Crystal	Symmetry	Theory	Conduction-band effective mass [m₀]
rhombohedral Ac16ReTc7S5O35	R3m, no. 160	ML-r2SCAN	9
K4Np4VCr9Cl39	P1	ML-r²SCAN+U	19
orthorhombic Ba2PuNbO6	P212121, no. 19	ML-r²SCAN+U	2.8
monoclinic Ba2Ta6O15(SO3)2	C2/m, no. 12	ML-r2SCAN	1.1
tetragonal BaMgSbCl	I-4, no. 82	ML-r²SCAN+rVV10, without spin-orbit coupling, over all directions	0.4
triclinic C10H8N2SeS2	P-1, no. 2	ML-r²SCAN+rVV10	4
RbK5Cl6	C2/m	ML-r²SCAN+rVV10	0.4
tetragonal Ca3Zr4ZnO12	P4/mbm, no. 127	ML-r²SCAN+U	0.8
cubic Ga3AlSb4	P-43m, no. 215	ML-r²SCAN+rVV10	0.10
orthorhombic YAgOS	Pmmn, no. 59	ML-r2SCAN	0.4
monoclinic Ti2Si2Ag8S11	P2/c, no. 13	ML-r2SCAN	3
monoclinic YUGa2ClO7	C2/m, no. 12	ML-r2SCAN	19
trigonal Cs3K(SeO3)2	P-3m1, no. 164	ML-r2SCAN	2.1
KTiBeP3O11	R3m	ML-r2SCAN	10
monoclinic C16H12BrN	C2, no. 5	ML-r²SCAN+rVV10	5
CsBe3SnAs3	Pmm2	ML-r²SCAN+rVV10	0.4
Cd3Si2O7	P21/c	ML-r2SCAN	0.4
triclinic ScCrV2O6	P1, no. 1	ML-r²SCAN+U	10
Ba24GeSi7O40	I-4m2	ML-r2SCAN	0.7
trigonal SrAgAtO6	P312, no. 149	ML-r2SCAN	3
hexagonal K2Mg3CuF16	P6/mmm, no. 191	ML-r2SCAN	7
Li2PbGeTe4	I-42m	ML-r²SCAN+rVV10	0.3
orthorhombic Na6LiCr3Fe4SeS13	Fddd, no. 70	ML-r²SCAN+rVV10	5
orthorhombic ZnBiGaB2O7	Cmm2, no. 35	ML-r2SCAN	0.9